# Properties predicted by machine learning for known or invented materials

According to ML-r2SCAN with HSE06 band edges, HfW2 on α-Ga2O3(0001) (remark: this method failed a lab check) has a Schottky barrier Φ_n of 0.15 eV.
According to ML-r2SCAN with HSE06 band edges, VRh on AlP(001) (remark: this method failed a lab check) has a Schottky barrier Φ_n of 0.72 eV.